Machine-learning estimates, not calculations

Ir(001)–HfSi2(111) interface by ML-predicted r²SCAN+rVV10 (remark: this method has passed no lab check, and failed one on pairs that react) → work of separation (WoS) 5.3 J/m²
cubic ScPt(111) on a rhombohedral GaF3(0001) substrate by ML-predicted r²SCAN+rVV10 (remark: this method failed a lab check: work of separation) → work of interfacial separation 3.1 J/m²